Estimates for ideal, clean interfaces

tetragonal WSi2 (001) on hexagonal Re (10-10) was studied in surrogate r2SCAN+rVV10, where its work of interfacial separation equals 4.97 J m-2.

Ag (111) on top of TaSi2 (0001) was studied in surrogate r2SCAN+rVV10 (remark: this method has passed no lab check, and failed one on pairs that react), where its work of separation (WoS) equals 2.3 J m-2.

hcp Os (0001) on orthorhombic Ni2Ge (100) was studied in surrogate r2SCAN+rVV10, where its work of interfacial separation equals 3.73 J m-2.

Fm-3m NbC(100) on I4/mmm Ca4Bi2O(001) was studied in surrogate r2SCAN+rVV10 (remark: this method failed a lab check: work of separation), where its work of interfacial separation equals 0.85 J m-2.

Within surrogate r2SCAN+rVV10, Fm-3m PbSe(111) on I4/mmm Bi2O2Se(101) is found to have a work of interfacial separation of 0.37 J m-2.

Within surrogate r2SCAN+rVV10, cubic AuZn (110) on cubic CaO (100) (remark: this method failed a lab check: work of separation) is found to have a work of interfacial separation of 0.9 J m-2.

cubic Ge (110) on trigonal SiO2 (10-11) was studied in surrogate r2SCAN+rVV10, where its work of interfacial separation equals 1.81 J m-2.

hexagonal AlN (11-20) on pyroxene-type BiGaO3 (010) was studied in surrogate r2SCAN+rVV10, where its work of interfacial separation equals 1.39 J m-2.

Within surrogate r2SCAN+rVV10, antiperovskite Ti3InN (100) on hexagonal TiSe (10-10) is found to have a work of interfacial separation of 2.09 J m-2.

Within surrogate r2SCAN+rVV10, hexagonal TaB2 (10-11) on cubic LuRh2 (111) is found to have a work of interfacial separation of 3.82 J m-2.

orthorhombic Gd3NbO7 (100) on orthorhombic YAlO3 (100) was studied in surrogate r2SCAN+rVV10, where its work of interfacial separation equals 2.06 J m-2.

Within surrogate r2SCAN+rVV10, trigonal Se (10-10) on cubic AlAs (110) is found to have a work of interfacial separation of 0.58 J m-2.